- Ac2SiO (Cmcm, #63): ML-r2SCAN Young's modulus 83 GPa
- ZnPdLi2 (F-43m, #216): ML-r2SCAN Young's modulus 67 GPa